Surrogate-model predictions

HfZrO4 (Pc), Zn-on-Hf substitution and one Ca atom in place of a host Hf atom on neighbouring sites, an ordered alloy by ML-estimated HSE06 => binding energy of the pair in charge state -2 0.98 eV
2H-MoS2 (P63/mmc), Nb at a site normally held by Mo immediately neighbouring a single Mo vacancy by ML-predicted HSE06 => binding energy (positive if they attract) (Nb_Mo(-1) + v_Mo(0) + h⁺ → Nb_Mo–v_Mo(0)) 0.34 eV